These calculated values have been blurred a little, so none is exact.

Within the approximate HSE06+SOC approximation, the hole barrier from Al0.9375Ga0.0625N into Al0.5625Ga0.4375N for the Al0.9375Ga0.0625N/Al0.5625Ga0.4375N heterojunction, pseudomorphic on GaN(0001) (remark: this method failed a lab check: barrier for holes) takes the value about -0.34 eV.
Here the binding energy Eb for (N_O-Y_Hf)^{•} formed from N_O^{••} + Y_Hf′ (positive if bound) for a N–Y defect pair (N_O–Y_Hf) in zircon-type hafnium orthosilicate (remark: the host may rearrange around N_O–Y_Hf(+1)) is given by approximate PBE0 as about 0.7 eV.
Approximate PBE0 | Ga on Al's site next to interstitial H in α-Al2O3 (R-3c) (remark: some electrons of Ga_Al–H_i(-2) may be the host's own) | binding energy Eb for (Ga_Al-H_i)′′ formed from Ga_Al′ + H_i′ (positive if bound) | about 0.1 eV
Within the approximate DFT (r2SCAN) approximation, the energy of segregation to the interface from within GaN for Bi_N at the In0.25Ga0.75N/GaN(0001) interface (2.85×10¹⁴ cm⁻²) takes the value -0.72 eV.
Here the energy of the substitutional solute deep inside the Si region, relative to the primary interface site for Br_i at the Si0.5Ge0.5/Si(110) heterointerface (1.19×10¹⁴ cm⁻²) (remark: another sort of site lies lower; the alloy is an ordered stand-in) is given by approximate DFT (r2SCAN) as about -0.02 eV.
Note on a vacancy–H defect pair (V_Sc–H_i) in cubic scandia (Ia-3) (remark: the host may rearrange around v_Sc–H_i(+2); the host may rearrange around v_Sc–H_i(+1)): (2+/+) CTL above the VBM with approximate DFT (r2SCAN) is -0.5 eV.
